Estimated by a model fitted to DFT

## 2H-WSe2, Be_i-Re_W associate
ML-predicted DFT-HSE06 results
complex binding energy (Re_W× + Be_i× -> (Re_W-Be_i)×, energy cost of separating the pair): 0.46 eV

## zinc-blende CdTe, O_Te-O_Te associate
ML-estimated DFT-HSE06 results
complex binding energy (O_Te× + O_Te× -> (O_Te-O_Te)×, energy cost of separating the pair): 0.16 eV

## rhombohedral perovskite AlLaO3, Sc_Al-In_La associate
ML-predicted DFT-HSE06 results
complex binding energy (In_La• + Sc_Al× -> (In_La-Sc_Al)•, energy cost of separating the pair): 0.32 eV

## θ-Al2O3 (C2/m), Ca on Al's site next to Sr on Al's site
surrogate DFT-HSE06 results
complex binding energy (Ca_Al′ + Sr_Al× -> (Ca_Al-Sr_Al)′, energy cost of separating the pair): 0.37 eV

## monoclinic HfO2 (P21/c), Nb on Hf's site next to Ti on Hf's site
ML-estimated DFT-HSE06 results
complex binding energy (Nb_Hf× + Ti_Hf′ -> (Nb_Hf-Ti_Hf)′, energy cost of separating the pair): 0.09 eV

## 2H-AlN, K_i-S_N associate
surrogate DFT-HSE06 results
complex binding energy (Fermi energy at mid-gap, energy cost of separating the pair): -0.51 eV

## zinc-blende GaAs (F-43m), As on Ga's site next to Re on Ga's site
surrogate DFT-HSE06 results
complex binding energy (As_Ga× + Re_Ga× -> (As_Ga-Re_Ga)×, energy cost of separating the pair): 0.34 eV

## zinc-blende Si0.5Ge0.5, Sn_Ge-Sc_Si associate, an ordered alloy
ML-estimated DFT-HSE06 results
complex binding energy (neutral defects, energy cost of separating the pair): 0.02 eV

## diamond cubic Si (Fd-3m), Cu_i-Te_Si associate
estimated DFT-HSE06 results
complex binding energy (Te_Si• + Cu_i• -> (Te_Si-Cu_i)••, energy cost of separating the pair): -0.11 eV

## rutile GeO2, Be_i-Ca_Ge associate
ML-predicted DFT-HSE06 results
complex binding energy (neutral defects, energy cost of separating the pair): 7.55 eV

## HfZrO4 (Pc), P on O's site next to Ta on Hf's site, an ordered alloy
estimated DFT-HSE06 results
complex binding energy (P_O••••••• + Ta_Hf• -> (P_O-Ta_Hf)••••••••, energy cost of separating the pair): -0.62 eV

## MgO (Fm-3m), As on Mg's site next to Zr on Mg's site
ML-predicted DFT-HSE06 results
complex binding energy (Fermi energy at the conduction band edge, energy cost of separating the pair): 1.55 eV

## zinc-blende InP (F-43m), La on In's site next to interstitial In
surrogate DFT-HSE06 results
complex binding energy (Fermi energy at the valence band edge, energy cost of separating the pair): 0.33 eV

## monoclinic Ga2O3, Be_Ga-Ag_Ga associate
ML-DFT-HSE06 results
complex binding energy (Ag_Ga× + Be_Ga× -> (Ag_Ga-Be_Ga)×, energy cost of separating the pair): 0.73 eV

## wurtzite GaN (P63mc), Ca_Ga-C_N associate
ML-predicted DFT-HSE06 results
complex binding energy (C_N• + Ca_Ga• -> (C_N-Ca_Ga)••, energy cost of separating the pair): 2.18 eV

## rutile SnO2 (P42/mnm), Cl_i-Be_Sn associate
ML-DFT-HSE06 results
complex binding energy (Be_Sn× + Cl_i• -> (Be_Sn-Cl_i)•, energy cost of separating the pair): 1.98 eV

## molybdenite (MoS2) (P63/mmc), Ga_S-C_S associate
ML-predicted DFT-HSE06 results
complex binding energy (neutral defects, energy cost of separating the pair): 1.23 eV

## CaF2 (Fm-3m), Be on Ca's site next to Zr on Ca's site
ML-estimated DFT-HSE06 results
complex binding energy (Be_Ca× + Zr_Ca•• -> (Be_Ca-Zr_Ca)••, energy cost of separating the pair): 0.58 eV

## h-BN, Ta_B-Ge_B associate
estimated DFT-HSE06 results
complex binding energy (Ge_B× + Ta_B× -> (Ge_B-Ta_B)×, energy cost of separating the pair): 1.63 eV

## zinc-blende GaP (F-43m), vanadium interstitial next to P-site Te
ML-DFT-HSE06 results
complex binding energy (Fermi energy at the conduction band edge, energy cost of separating the pair): 0.33 eV

## Si2N2O (Cmc21), Hf on Si's site next to interstitial Cu
ML-estimated DFT-HSE06 results
complex binding energy (Hf_Si× + Cu_i• -> (Hf_Si-Cu_i)•, energy cost of separating the pair): 0.45 eV

## c-In2O3, Hf_In-As_In associate
surrogate DFT-HSE06 results
complex binding energy (As_In× + Hf_In• -> (As_In-Hf_In)•, energy cost of separating the pair): 0.25 eV

## diamond-cubic Ge (Fd-3m), Al on Ge's site next to interstitial K
ML-predicted DFT-HSE06 results
complex binding energy (neutral defects, energy cost of separating the pair): 1.16 eV

## α-quartz SiO2, K_i-I_O associate
ML-predicted DFT-HSE06 results
complex binding energy (neutral defects, energy cost of separating the pair): 3.21 eV